Machine-learning estimates, not calculations

compound	theory	remark	result
Fd-3m LuIr2(111) on P6/mmm ScB2(10-11)	ML-r²SCAN+rVV10	-	work of interfacial separation 4.27 J m⁻²
P-3m1 TiS2(0001) on I41/amd ScPO4(100)	ML-r²SCAN+rVV10	-	work of interfacial separation 0.27 J m⁻²
Ca(111)/rock salt-structured MgO(110)	ML-r²SCAN+rVV10	this method failed a lab check: a work of adhesion's change between two substrates	work of separation (WoS) 1.75 J m⁻²
R-3m MoB2(10-11) on I-42d AgGaTe2(101)	ML-r²SCAN+rVV10	this method failed a lab check: work of separation	work of interfacial separation 2.08 J m⁻²
Hf(0001)/BN(0001) (layered boron nitride type)	ML-r²SCAN+rVV10	this method failed its lab check	work of separation (WoS) 0.43 J m⁻²
P6/mmm AlB2(10-11) on Cmcm ZrSi2(021)	ML-r²SCAN+rVV10	-	work of interfacial separation 2.12 J m⁻²
Pm-3m Sc3InN(100) on P4/nmm LaOBr(001)	ML-r²SCAN+rVV10	this method failed a lab check: work of separation	work of interfacial separation 0.48 J m⁻²
Re(0001)/V-terminated 211 MAX-structured V2AlC(0001)	ML-r²SCAN+rVV10	this method has passed no lab check, and failed one on pairs that react	work of separation (WoS) 5.76 J m⁻²
P2_1/m Pt6Si5(001) on Pm-3m PdCu3(100)	ML-r²SCAN+rVV10	-	work of interfacial separation 3.54 J m⁻²
Pb(111) on B-ended Mo2B(001) (CuAl2 structure)	ML-r²SCAN+rVV10	this method has passed no lab check, and failed one on pairs that react	work of separation (WoS) 1.6 J m⁻²
P6/mmm ScB2(10-11) on I4/mcm TiSb2(110)	ML-r²SCAN+rVV10	-	work of interfacial separation 1.95 J m⁻²
Pm-3m Ni3Si(110) on P63mc ZnO(10-10)	ML-r²SCAN+rVV10	this method failed a lab check: work of separation	work of interfacial separation 2.17 J m⁻²